Q: What does ML-r2SCAN+rVV10 give for Na2SrSn2Se6 (C2/m)?
A: The me* is 0.5 mₑ.

Q: What does ML-r2SCAN+rVV10 with HSE06 band edges give for I41/amd ZrSiO4(100) on R-3m KDyS2(0001), fit 3 (remark: 4f levels left out)?
A: The band offset VBM(ZrSiO4) − VBM(KDyS2) is -5.6 eV.

Q: What does ML-r²SCAN give for LaAg(SO4)2 (R-3)?
A: The me* is 6 mₑ.

Q: What does ML-r²SCAN give for CeAgSn (P63mc)?
A: The plasma frequency ωp is 0.7 eV.

Q: What does ML-r²SCAN give for the Hf2Co3(0 0 1) surface (Cmcm)?
A: The E_vac − EF is 4.2 eV.

Task: estimate the ML-r²SCAN result for Ca3ScP3 (Pnma).
Answer: hole eff. mass 1.2 mₑ

Q: What does ML-r²SCAN give for a dilute solid solution of yttrium in fcc Au?
A: The solution energy relative to the elemental solute is -2.7 eV.

Task: estimate the ML-r²SCAN result for SiV(PO4)3 (R3c).
Answer: hole eff. mass 5 mₑ